| crystal | theory | remark | result |
|---|---|---|---|
| Nb0.9Al0.1O2.4 on top of 4H-SiC | ML-r2SCAN with hybrid band edges | a learned potential made the glass; this method failed a lab check | conduction band offset (Nb0.9Al0.1O2.4 relative to 4H-SiC) -0.2 eV |
| amorphous MgSrO2 on monolayer WSe2 | ML-r2SCAN with hybrid band edges | a learned potential made the glass; this method failed a lab check | conduction band offset (MgSrO2 relative to WSe2) 2.7 eV |
| Ho0.5Ta0.5O1.22N0.52 on top of 4H-SiC | ML-r2SCAN with hybrid band edges | a learned potential made the glass; this method failed a lab check; 4f levels left out | conduction band offset (Ho0.5Ta0.5O1.22N0.52 relative to 4H-SiC) -0.2 eV |
| Zr0.6Ti0.4O2 on top of InGaAs2 | ML-r2SCAN with hybrid band edges | a learned potential made the glass; this method failed a lab check | conduction band offset (Zr0.6Ti0.4O2 relative to InGaAs2) 1.8 eV |
| GeO2 on top of monolayer MoS2 | ML-r2SCAN with hybrid band edges | a learned potential made the glass; this method failed a lab check | conduction band offset (GeO2 relative to MoS2) 0.8 eV |
| amorphous Sc0.6Si0.4O1.03N0.44 on Si | ML-r2SCAN with hybrid band edges | a learned potential made the glass; this method failed a lab check | conduction band offset (Sc0.6Si0.4O1.03N0.44 relative to Si) 1.6 eV |
| B0.7Al0.3O1.5 on top of GaN | ML-r2SCAN with hybrid band edges | a learned potential made the glass; this method failed a lab check | conduction band offset (B0.7Al0.3O1.5 relative to GaN) 4.3 eV |
| amorphous Lu0.8Hf0.2O0.97N0.42 on 4H-SiC | ML-r2SCAN with hybrid band edges | a learned potential made the glass; this method failed a lab check | conduction band offset (Lu0.8Hf0.2O0.97N0.42 relative to 4H-SiC) -0.2 eV |
| Hf2O3 on top of GaN | ML-r2SCAN with hybrid band edges | a learned potential made the glass; this method failed a lab check | conduction band offset (Hf2O3 relative to GaN) 1.7 eV |
| Mg0.8B0.2O1.1 on top of Si | ML-r2SCAN with hybrid band edges | a learned potential made the glass; this method failed a lab check | conduction band offset (Mg0.8B0.2O1.1 relative to Si) 1.8 eV |
| amorphous B0.9Nb0.1Te1.6 on 4H-SiC | ML-r2SCAN with hybrid band edges | a learned potential made the glass; this method failed a lab check | conduction band offset (B0.9Nb0.1Te1.6 relative to 4H-SiC) 0.7 eV |
| amorphous P2O5 on GaN | ML-r2SCAN with hybrid band edges | a learned potential made the glass; this method failed a lab check | conduction band offset (P2O5 relative to GaN) 4.8 eV |